Wherever a method is named below, the value is a machine-learned estimate of what it would give, not a calculation or measurement. Some random noise has been added.

ML-predicted hybrid DFT (HSE06) puts the binding energy (energy released on pairing) for neutral pair from neutral constituents for copper at an interstitial site paired with a carbon-for-oxygen substitution in cubic Sc2O3 at about 3.9 eV.
As for interstitial Ag next to interstitial Na in zinc-blende GaP (F-43m), the binding energy of the complex (neutral pair from neutral constituents, energy released on pairing) with ML-predicted hybrid DFT (HSE06) comes out at 0.6 eV.
Here the binding energy of the complex for neutral pair from neutral constituents (positive means attraction) for the Fe_Y–C_O pair in cubic Y2O3 is given by ML-predicted hybrid DFT (HSE06) as 2.9 eV.
For reference, the ML-predicted hybrid DFT (HSE06) binding energy E$_b$ (neutral defects, positive means attraction) for a Mn$_{Zn}$-Ge$_{Zn}$ pair in zinc-blende ZnS is about 1.7 eV.
ML-predicted hybrid DFT (HSE06) binding energy of the complex for neutral defects (positive = bound) for a pair made of the Al interstitial and a Na-for-B substitution in cubic boron nitride (BN) (F-43m): about 7.0 eV.
The ML-predicted hybrid DFT (HSE06) binding energy E<sub>b</sub> (energy cost of separating the pair) for neutral defects for the molybdenum–silver complex (Mo<sub>Ti</sub>–Ag<sub>i</sub>) in rutile (titanium(IV) oxide) is 2.22 eV.
When In on Hf's site next to interstitial Nb in HfO2 (Pca21) is treated with ML-predicted hybrid DFT (HSE06), the binding energy E_b for neutral pair from neutral constituents (positive = bound) is 5.52 eV.
Note on the P(La)-Na(i) complex in hexagonal lanthanum(III) oxide: pairing energy for neutral pair from neutral constituents (isolated defects minus complex) with ML-predicted hybrid DFT (HSE06) is about 0.93 eV.
The ML-predicted hybrid DFT (HSE06) result for the binding energy for neutral defects (energy cost of separating the pair) of a Ge–Au defect pair (Ge_Be–Au_Be) in bromellite (BeO) is 6.1 eV.
The binding energy of the complex (neutral pair from neutral constituents, > 0 is attractive) that ML-predicted hybrid DFT (HSE06) assigns to a W–Cr defect pair (W_B–Cr_i) in cubic boron arsenide is -0.1 eV.
In this work, the pair binding energy (energy of the isolated neutral defects minus that of the neutral pair) for Zr at a site normally held by Mo with Cl at a site normally held by S as its nearest neighbour in ML MoS2 at the ML-predicted hybrid DFT (HSE06) level is 2.41 eV.
Question: For interstitial Ag next to interstitial Cu in HfSiO4 (I41/amd), what is the binding energy of the complex for neutral pair from neutral constituents (isolated defects minus complex) in ML-predicted hybrid DFT (HSE06)? Answer: 0.2 eV.
Based on ML-predicted hybrid DFT (HSE06), the Eb for neutral defects (energy cost of separating the pair) for H on O's site next to Sb on O's site in Si2N2O (Cmc21) is estimated at 0.6 eV.
The entry for the Ta-P pair (Ta(i)–P(O)) in α-stannous oxide (P4/nmm) records the ML-predicted hybrid DFT (HSE06) binding energy (positive if bound) for neutral pair from neutral constituents as about 0.8 eV.
For a system consisting of substitutional H on the O site complexed with an interstitial Mn atom in θ-Al2O3 (C2/m), the ML-predicted hybrid DFT (HSE06) binding energy (positive if they attract) (between neutral defects) is about 3.4 eV.
Q: What is the ML-predicted hybrid DFT (HSE06) complex binding energy for neutral pair from neutral constituents (isolated defects minus complex) for a Sn dopant on a Si site neighboring interstitial Li (Sn(Si)–Liᵢ) in alpha-quartz SiO₂ (P3₂21, No. 154)? A: 1.3 eV.
